Machine-learning estimates, not calculations

Q: What does estimated HSE06 give for the Fe_Hf-Si_Hf pair in m-HfO2?
A: The complex binding energy with E_F at mid-gap is 0.31 eV.

Task: estimate the ML-HSE06 result for the Ti-on-La substitution with a single Al atom replacing La as its nearest neighbour in A-type La2O3 (remark: shallow levels aren't counted).
Answer: transition level above valence band (+1/0) 3.98 eV

Q: What does ML-predicted HSE06 give for Ge on Sn's site next to Ni on Sn's site in tetragonal rutile SnO2 (remark: shallow levels aren't counted)?
A: The position of the +1/0 level above the VBM is 0.57 eV.

Task: estimate the estimated HSE06 result for a complex of Ca in place of one Ga atom and Mg on the Ga site in β-Ga2O3.
Answer: fixed-charge binding energy (q = 0) 0.55 eV